Values estimated by a neural network for materials that may not exist

Task: estimate the ML-r²SCAN+rVV10 result for R-3m Pt2Te3(0001) on P42/mnm ZnF2(100) (remark: this method failed a lab check).
Answer: work of separation 0.3 J m⁻²

Q: What does ML-r²SCAN give for a Hf3Mn electrode on hafnium oxide, with 2 interfacial O atoms per nm² (remark: a learned potential made the glass)?
A: The unrelaxed interfacial separation energy per unit area is 3.8 J m⁻².